Output of a DFT surrogate for real and hypothetical materials (not calculations).

Y3Hf7N10(111) surface [Pmm2, No. 25] | ML-r2SCAN | E_ads(F) from r2SCAN: -3.1 eV
Ir33Ag7(001) surface [P1, No. 1] | an ML model of the study of adsorption in HSE06+D4 (starting from r2SCAN's structures) | S adsorption energy (HSE06+D4): -0.6 eV
ZrTaGaC(11-24) surface [P-6m2, No. 187] | an ML model of the study of adsorption in HSE06 (starting from r2SCAN's structures) | CO adsorption energy (HSE06): -2.2 eV
Hf3Zn2Ga3(10-11) surface [P6_3/mcm, No. 193] | ML-r2SCAN | E_ads(O) from r2SCAN: -2.8 eV
LaRhGa2(010) surface [Cmmm, No. 65] | ML-BEEF-vdW, on RPBE's structures | BEEF-vdW-computed energy of adsorption for CH3: 0.6 eV
Fe6IrGe(001) surface [P4/mmm, No. 123] | ML-r2SCAN | E_ads(F) from r2SCAN: -1.0 eV
Co2Ge3O8(100) surface [C2/m, No. 12] | an ML model of the study of adsorption in HSE06+D4 (starting from r2SCAN's structures) | ΔE_ads(H2O) at the HSE06-D4 level: -1.0 eV
Y2Sc2AlZn(101) surface [P4_2/mmc, No. 131] | ML-RPBE | RPBE-calculated adsorption energy E_ads for OOH: 1.3 eV
ZrNi4P2(101) surface [P4_2/mnm, No. 136] | ML-RPBE | RPBE adsorption energy of O: -1.0 eV
Zr4IrTi(100) surface [I422, No. 97] | ML-r2SCAN | E_ads(F) from r2SCAN: -3.1 eV
BiCuTe(100) surface [C2/m, No. 12] | an ML model of the study of adsorption in HSE06 (starting from r2SCAN+rVV10's structures) | H adsorption energy (HSE06): 0.7 eV
NiPSe(100) surface [P2_13, No. 198] | ML-r2SCAN | E_ads(N) from r2SCAN: 1.0 eV
ScZrPd6 [P63/mmc], (10-11) surface | ML-BEEF-vdW, on RPBE's structures | BEEF-vdW hydrogen adsorption energy E_ads: -0.5 eV
CaCoGe3(131) surface [Cmmm, No. 65] | ML-RPBE | RPBE-calculated adsorption energy E_ads for CO: -1.8 eV
NiGaGe(111) surface [F-43m, No. 216] | ML-RPBE | RPBE adsorption energy of N: 1.4 eV
BeSiAs2(110) surface [I-42d, No. 122] | an ML model of the study of adsorption in HSE06 (starting from r2SCAN's structures) | O adsorption energy (HSE06): 0.1 eV
Zr3Sb5AsPt4Rh(100) surface [Imm2, No. 44] | ML-RPBE | RPBE adsorption energy of H: -0.2 eV
Zr6PTe2 [P-62m], (11-20) surface | ML-RPBE | RPBE adsorption energy of S: -3.4 eV
Sr3WGa3(20-1) surface [C2/m, No. 12] | ML-RPBE | RPBE adsorption energy of H: -0.5 eV
ZnMnSi2O6(112) surface [P2_1/c, No. 14] | ML-RPBE | RPBE adsorption energy of Cl: -0.6 eV
Hf5B6 [C2/m], (131) surface | an ML model of the study of adsorption in HSE06 (starting from r2SCAN's structures) | O adsorption energy (HSE06): -2.9 eV
LiCuAlTe3(010) surface [Cm, No. 8] | an ML model of the study of adsorption in HSE06 (starting from r2SCAN's structures) | O adsorption energy (HSE06): 0.7 eV
Ta7WGe16(011) surface [P222, No. 16] | ML-r2SCAN | H2O adsorption energy (r2SCAN): -0.8 eV
CrMnGaC(10-16) surface [P6_3mc, No. 186] | ML-RPBE | RPBE adsorption energy of N: -0.3 eV